Neural-network predictions for materials that may not exist (not first-principles results)

According to ML-r2SCAN, YB2 on Ge(110) has an interface energy of 0.54 J/m². According to ML-r2SCAN, an IrGa/ZnSe(001) Schottky contact has an interface energy of 0.90 J/m². At the ML-r2SCAN level, a W5Si3/InGaP2(110) Schottky contact shows an interface energy of 1.45 J/m². According to ML-r2SCAN, ScAs on 4H-SiC(000-1) has an interface energy of 2.15 J/m². At the ML-r2SCAN level, a PdZn/6H-SiC(0001) Schottky contact shows an interface energy of 1.69 J/m². According to ML-r2SCAN, a TaAl3/O-terminated diamond(111) Schottky contact has an interface energy of -5.70 J/m². According to ML-r2SCAN, ErAs on AlGaN2(000-1) has an interface energy of 1.62 J/m². According to ML-r2SCAN, a LaC2/ZnSe(001) Schottky contact has an interface energy of -1.16 J/m². At the ML-r2SCAN level, Pd2Si on AlGaN2(10-10) shows an interface energy of 1.90 J/m². According to ML-r2SCAN, a WC/AlGaSb2(110) Schottky contact has an interface energy of 2.32 J/m². At the ML-r2SCAN level, a ScPd/Si(001) Schottky contact, with segregated Sn shows an interface energy of 0.36 J/m². At the ML-r2SCAN level, Ta3Sn on GaN(000-1) shows an interface energy of 0.42 J/m².